Machine-learning estimates, not calculations

Zr on W's site next to a vacancy of S in 2H-WS2 (P63/mmc) was studied in estimated HSE (remark: shallow levels aren't counted), where its transition level ε(2-/1-) measured from the VBM equals 0.63 eV.